Crystal; Symmetry; Theory; Predicted bandgap [eV]
cubic Ir1 Sr2; Fd3̄m, #227; ML-HSE06; 0.00
tetragonal Ag1 In2 P1 S2; I4̄m2, #119; ML-HSE06; 1.20
AcCl3; P63/m; ML-HSE06; 6.38
monoclinic Fe2 Ga1 O6; C2, #5; ML-HSE06; 1.72
CsRbCa2As2; P4mm; ML-HSE06; 2.11
rhombohedral Cl6 Li2 Na1 Tl1; R3, #146; ML-HSE06; 3.58
rhombohedral O6 Pd1 Sc3; R3̄, #148; ML-HSE06; 2.51
YCuF5; C2/c; ML-HSE06; 5.17